Estimated by a model fitted to DFT

[ML-predicted r²SCAN+rVV10] P4/mbm Hf3Ge2(100) on Pm-3m Ba3SnO(110): work of separation = 1.28 J/m²
[ML-predicted r²SCAN+rVV10] C2/m Sr2Ru3O10(100) on Fm-3m TiC(100): work of separation = 1.01 J/m²
[ML-predicted r²SCAN+rVV10] Cmcm TaB(001) on P4/mmm CuAu(110): work of separation = 3.48 J/m²
[ML-predicted r²SCAN+rVV10] film of ZnV2O6(001) on BAs(110): work of separation = 1.48 J/m²
[ML-predicted r²SCAN+rVV10] La2SiO5(−101) (X1 oxyorthosilicate structure)/CuAu(101) interface (remark: this method failed a lab check: a work of adhesion's change between two substrates): work of separation = 0.93 J/m²
[ML-predicted r²SCAN+rVV10] film of GeSe(001) on KNdS2(0001): work of separation = 0.34 J/m²
[ML-predicted r²SCAN+rVV10] Pnma CaTiO3(100) on Fm-3m PbSe(110): work of separation = 0.51 J/m²
[ML-predicted r²SCAN+rVV10] film of Co2MnGa(110) on InGaSb2(100) [zincblende (110)] (remark: this method failed a lab check: work of separation): work of separation = 1.76 J/m²
[ML-predicted r²SCAN+rVV10] film of ErMg(111) on SrSe(100) (remark: this method failed a lab check: work of separation): work of separation = 1 J/m²
[ML-predicted r²SCAN+rVV10] film of Ti5Si3(10-10) on PrAlO3(10-14) (remark: this method failed a lab check: work of separation): work of separation = 2.44 J/m²
[ML-predicted r²SCAN+rVV10] Fm-3m NbN(100) on P63/mmc Hf(10-11): work of separation = 3.86 J/m²
[ML-predicted r²SCAN+rVV10] Fm-3m NiSi2(111) on Cmcm YGe(010): work of separation = 2.07 J/m²
[ML-predicted r²SCAN+rVV10] film of RbSmS2(0001) on CaMg2Sb2(10-11): work of separation = 0.25 J/m²
[ML-predicted r²SCAN+rVV10] film of Ta3Al2C(110) on CdSnP2(110) (remark: this method failed a lab check: work of separation): work of separation = 2.68 J/m²
[ML-predicted r²SCAN+rVV10] film of Al(100) on Na2Te(110) (remark: this method failed a lab check: work of separation): work of separation = 0.46 J/m²
[ML-predicted r²SCAN+rVV10] film of ScB12(110) on MgPd(110): work of separation = 2.96 J/m²
[ML-predicted r²SCAN+rVV10] film of FePt(001) on TaB2(10-12): work of separation = 4.39 J/m²
[ML-predicted r²SCAN+rVV10] film of Ni3C(10-14) on Nb4AlC3(0001): work of separation = 4.69 J/m²
[ML-predicted r²SCAN+rVV10] I4/mmm Rb2HgO2(001) on Fd-3m ZnGa2O4(100): work of separation = 0.93 J/m²
[ML-predicted r²SCAN+rVV10] MoSi-terminated Mo3Si(001) (A15 structure)/Ru(0001) interface (remark: this method has passed no lab check, and failed one on pairs that react): work of separation = 4.91 J/m²
[ML-predicted r²SCAN+rVV10] film of Al(100) on rhombohedral InSe(0001) (remark: this method failed a lab check: work of separation): work of separation = 0.27 J/m²
[ML-predicted r²SCAN+rVV10] film of CuS(0001) on TaAs2(20-1): work of separation = 1.13 J/m²
[ML-predicted r²SCAN+rVV10] film of V3B4(112) on PbS(100) (remark: this method failed a lab check: work of separation): work of separation = 1.43 J/m²
[ML-predicted r²SCAN+rVV10] P-31m SrSb2O6(10-11) on R-3 MgTiO3(0001): work of separation = 1 J/m²